Surrogate-model predictions

{"compound": "P-3m1 La2O2S(01-11) on Fddd RuGa2(111)", "method": "ML-estimated r2SCAN+rVV10", "interface separation energy [J/m2]": 0.89}
{"compound": "P63/mmc Be(10-10) on Pnma NiSi(111)", "method": "ML-estimated r2SCAN+rVV10", "interface separation energy [J/m2]": 3.34}
{"compound": "P-6m2 TaN(10-11)/Pm-3m HfIr3(110) stack", "method": "ML-estimated r2SCAN+rVV10", "interface separation energy [J/m2]": 5.65}
{"compound": "Pm-3m TiTc(111)/Cmcm ScGe2(010) stack", "method": "ML-estimated r2SCAN+rVV10", "interface separation energy [J/m2]": 4.28}